## RuAl(110) on VB(101) (CrB structure)
ML-r²SCAN+rVV10 results
remark: this method failed a lab check
work of interfacial separation per unit area: 4.45 J/m²

## Pt(001) on top of Ta-terminated tungsten carbide-structured TaN(0001)
ML-r²SCAN+rVV10 results
remark: this method failed a lab check
work of interfacial separation per unit area: 6.49 J/m²

## Ce(001) on top of YOF(0001)
ML-r²SCAN+rVV10 results
remark: this method failed a lab check
work of interfacial separation per unit area: 0.61 J/m²

## AgMg(110) on top of SnO₂(110)
ML-r²SCAN+rVV10 results
remark: this method failed a lab check
work of interfacial separation per unit area: 1.92 J/m²

## Tl(0001) on top of LaScO₃(001)
ML-r²SCAN+rVV10 results
remark: this method failed a lab check
work of interfacial separation per unit area: 0.58 J/m²

## NiAl(110) on top of Sr-terminated SrZrO₃(010)
ML-r²SCAN+rVV10 results
remark: this method failed a lab check
work of interfacial separation per unit area: 1.14 J/m²

## Cu(111) on top of RuSi(110)
ML-r²SCAN+rVV10 results
remark: this method failed a lab check
work of interfacial separation per unit area: 3.32 J/m²

## Al(001) on IrO2(100) (rutile structure)
ML-r²SCAN+rVV10 results
remark: this method failed a lab check
work of interfacial separation per unit area: 4.77 J/m²

## Os(0001) on top of TaSi₂(0001)
ML-r²SCAN+rVV10 results
remark: this method failed a lab check
work of interfacial separation per unit area: 5.53 J/m²

## Bi(0001) on top of YVO₄(100)
ML-r²SCAN+rVV10 results
remark: this method failed a lab check
work of interfacial separation per unit area: 0.33 J/m²

## Cr(110) on top of WB(112)
ML-r²SCAN+rVV10 results
remark: this method failed a lab check
work of interfacial separation per unit area: 4.48 J/m²

## Ru(0001) on top of Ta₂Si(112)
ML-r²SCAN+rVV10 results
remark: this method failed a lab check
work of interfacial separation per unit area: 5.06 J/m²

## Hf(0001) on top of NiGe(011)
ML-r²SCAN+rVV10 results
remark: this method failed a lab check
work of interfacial separation per unit area: 3.59 J/m²

## Li(110) on WO2(111) (tugarinovite structure)
ML-r²SCAN+rVV10 results
remark: this method failed a lab check
work of interfacial separation per unit area: 2.16 J/m²

## Cu(001) on top of YF₃(111)
ML-r²SCAN+rVV10 results
remark: this method failed a lab check
work of interfacial separation per unit area: 0.60 J/m²

## Ca(111) on top of LaAlO₃(112̄0)
ML-r²SCAN+rVV10 results
remark: this method failed a lab check
work of interfacial separation per unit area: 1.29 J/m²